Machine-learning estimates, not calculations

surrogate HSE06 run on bixbyite In2O3, La_In-Zr_In complex finished: Fermi-level-dependent binding energy at mid-gap = 0.12 eV
ML-HSE06 run on zinc-blende SiGe, F_Ge substitution beside an Al_Ge substitution, an ordered alloy finished: neutral-state association energy = 1.62 eV